Machine-learning estimates, not calculations

Pt (100) on top of NdTe (100)
functional: estimated r2SCAN+rVV10
W_sep: 3.16 J/m²